Estimated by a model fitted to DFT

- α-aluminum oxide (R-3c, no. 167), iron dopant on an aluminum site adjacent to an iron dopant on an aluminum site: ML-DFT-HSE06 (remark: shallow levels aren't counted) transition level ε(−2/−3) measured from the VBM 7.8 eV
- polar orthorhombic hafnia (Pca2_1, no. 29), selenium dopant on an oxygen site adjacent to a carbon dopant on an oxygen site: ML-estimated DFT-HSE06 (remark: shallow levels aren't counted) transition level ε(0/−2) measured from the VBM 3.68 eV